Zn2MnPt (I422) was studied in ML-r²SCAN, where its colour CIELAB (L*) equals 79.1.
Within ML-r²SCAN, Sc₂Ag₄GaTa (P3̄m1) is found to have a colour CIELAB (L*) of 77.0.
Within ML-r²SCAN, Sr₂In₃Sc (C2/m) is found to have a colour CIELAB (L*) of 79.2.
YZrPa₆Te₃P (P2/m) was studied in ML-r²SCAN, where its colour CIELAB (L*) equals 76.5.
Within ML-r²SCAN, PtRu₃As₈ (P2/m) is found to have a colour CIELAB (L*) of 72.9.
La₆C₃Cl₅ (C2/m) was studied in ML-r²SCAN, where its colour CIELAB (L*) equals 55.2.
Within ML-r²SCAN, Mo₃Nb₂Pd₂ (R3) is found to have a colour CIELAB (L*) of 83.9.
Within ML-r²SCAN, Co₃Mo (Pmn2₁) is found to have a colour CIELAB (L*) of 84.2.
Within ML-r²SCAN, Re3N4 (C2/m) is found to have a colour CIELAB (L*) of 70.7.
Ag2NO4 (C2/m) was studied in ML-r²SCAN, where its colour CIELAB (L*) equals 49.3.
Within ML-r²SCAN, Sr₂Sb₃Zn₂ (Cmcm) is found to have a colour CIELAB (L*) of 71.0.
Ge₄Te₇Se (P4nc) was studied in ML-r2SCAN+rVV10, where its colour CIELAB (L*) equals 69.0.
Within ML-r2SCAN+rVV10, La₂Ag₂Bi (P4/mbm) is found to have a colour CIELAB (L*) of 75.8.
Zr2MoSi2 (P4/mbm) was studied in ML-r²SCAN, where its colour CIELAB (L*) equals 75.3.
Within ML-r²SCAN, La3RuN4 (C2/m) is found to have a colour CIELAB (L*) of 64.2.
Be2RhGaC (P4/mmm) was studied in ML-r²SCAN, where its colour CIELAB (L*) equals 75.4.
Ti₁₀V₁₁Ga₂Co₉ (Pmmm) was studied in ML-r²SCAN, where its colour CIELAB (L*) equals 80.7.
Ru2AuTi3 (Cmmm) was studied in ML-r²SCAN, where its colour CIELAB (L*) equals 78.0.
Within ML-r²SCAN, CaRhSb2 (P4/nmm) is found to have a colour CIELAB (L*) of 79.9.
Ti₂LaGa (P4/mmm) was studied in ML-r²SCAN, where its colour CIELAB (L*) equals 81.9.
Hf₅Mg₄TiAl₃Ni₆ (Immm) was studied in ML-r²SCAN, where its colour CIELAB (L*) equals 79.1.
Within ML-r²SCAN, La₂PtAgC (P4/mmm) is found to have a colour CIELAB (L*) of 73.8.
Ta5Nb6Ni4Mo2 (P-6m2) was studied in ML-r²SCAN, where its colour CIELAB (L*) equals 82.2.
Within ML-r²SCAN, BaNb₄Fe₃Sn₁₂Os (P4/nmm) is found to have a colour CIELAB (L*) of 77.8.